Estimated by a model fitted to DFT

When P-3m1 HfTe2(0001) on P-3m1 CaO2H2(0001) is calculated with ML-r²SCAN+rVV10 (remark: this method failed a lab check: work of separation), the ideal work of separation is 0.24 J/m².
We ran ML-r²SCAN+rVV10 on MgB7(011) with a Ru(0001) overlayer (remark: this method failed a lab check: work of separation) and found that its ideal work of separation is 4.02 J/m².